Surrogate-model predictions

Fm-3m K2Te(111) on I-42d SiO2(101) by surrogate r2SCAN+rVV10 => work per unit area to separate the interface into two free surfaces 0.75 J m-2
NbB₂(0001) (P6/mmm)/InSe(0001) (P-6m2) junction by surrogate r2SCAN+rVV10 (remark: this method failed a lab check: work of separation) => work per unit area to separate the interface into two free surfaces 2 J m-2
MoP(10-11) (P-6m2)/VB₂(10-11) (P6/mmm) junction by surrogate r2SCAN+rVV10 => work per unit area to separate the interface into two free surfaces 3.15 J m-2
P4/mmm MnPt(001) on Pm-3m ZrIr3(110) by surrogate r2SCAN+rVV10 => work per unit area to separate the interface into two free surfaces 5.42 J m-2
Pd₂Si(11-21) (P-62m)/SrAg₅(0001) (P6/mmm) junction by surrogate r2SCAN+rVV10 => work per unit area to separate the interface into two free surfaces 2.32 J m-2
HoTl(100) (Pm-3m)/ZnS(110) (F-43m) junction by surrogate r2SCAN+rVV10 (remark: this method failed a lab check: work of separation) => work per unit area to separate the interface into two free surfaces 1.88 J m-2
HgIn(01-12) (R-3m)/KPrO₂(10-14) (R-3m) junction by surrogate r2SCAN+rVV10 (remark: this method failed a lab check: work of separation) => work per unit area to separate the interface into two free surfaces 0.65 J m-2
ThS₂(100) (Pnma)/CaCl₂(110) (Pnnm) junction by surrogate r2SCAN+rVV10 => work per unit area to separate the interface into two free surfaces 0.75 J m-2